These calculated values have been blurred a little, so none is exact.

The approximate PBE0 E_b (C_O[+1] + S_O[0] -> (C_O-S_O)[+1], positive means attraction) for a C-for-O substitution neighboring a S-for-O substitution (C_O–S_O) in monoclinic HfO2 (remark: a level of C_O–S_O may be missing) is about 2.1 eV.
The (0/+1) thermodynamic transition level above the valence band edge for a Re-for-W substitution neighboring a S vacancy (Re_W–V_S) in 2H-WS2, according to approximate r²SCAN, is about -0.31 eV.
Entry for a Bi(0001) coating on quartz-structured SiO2(0001) (remark: this method failed a lab check: a work of adhesion's change between two substrates): approximate r2SCAN+rVV10 W_sep = about 0.14 J/m^2.
Note that the approximate dielectric-dependent hybrid + spin-orbit coupling conduction band lineup (β-Al0.25In0.25Ga1.5O3 measured from β-Al1.25In0.25Ga0.5O3) for the β-Al1.25In0.25Ga0.5O3/β-Al0.25In0.25Ga1.5O3 interface on β-Al1.25In0.25Ga0.5O3(001) is -1.05 eV.
The approximate PBE0 value of the (-2/0) thermodynamic transition level above the valence band edge for C on N's site next to Ge on Al's site in wurtzite AlN (P63mc) is 5.82 eV.
Evaluating the E_b (Fermi level at the host's own trapped hole's level, positive means attraction) for a Sn-for-Hf substitution neighboring an O vacancy (Sn_Hf–V_O) in monoclinic HfO2 with approximate HSE gives 0.5 eV.
For the migration energy for two-dimensional diffusion in the (0 0 1) plane for migration of the H interstitial in GaN (charge state +1), the approximate r²SCAN value is about 1.56 eV.
Question: For a C-for-O substitution neighboring a Hf-for-Ga substitution (C_O–Hf_Ga) in monoclinic Ga2O3, what is the metastable (0/+1) thermodynamic transition level above the valence band edge in approximate HSE? Answer: 3.28 eV.
With the approximate r²SCAN functional, the upper-bound migration barrier for 3D percolation for migration of the S interstitial in tetragonal GeO2 (No. 136, rutile, charge state +2) works out to 2.2 eV.
For the (0/+1) thermodynamic transition level above the valence band edge of a Sn-for-Ga substitution neighboring interstitial F (Sn_Ga–F_i) in GaN, approximate r²SCAN yields about -0.34 eV.
The table lists the approximate r2SCAN+rVV10 W_sep for Fm-3m Cu(111) on Cmcm Ca3VN3(010) (remark: this method failed a lab check: work of separation) as about 1.54 J/m^2.
In this work, the ΔE_seg (Si0.5Ge0.5 bulk → interface) for Si0.5Ge0.5 on Ge(001) with a substitutional S impurity (Ge or Si site) at the interface (1.55×10¹⁴ per cm²) (remark: the alloy is an ordered stand-in) at the approximate r²SCAN level is 0.05 eV.
The short answer is that the approximate HSE06 + spin-orbit coupling electron SBH shift for Ga_Si at the a-Ti0.50Si0.50/Si contact (plane 4, site 1, 4 Si neighbours, sample 11) is 0.37 eV.
Note that the approximate r²SCAN ΔE_seg (Si0.5Ge0.5 bulk → interface) for interstitial fluorine at the interface of Si0.5Ge0.5 grown on (001)-oriented germanium (0.78×10¹⁴ per cm²) (remark: the alloy is an ordered stand-in) is -0.11 eV.
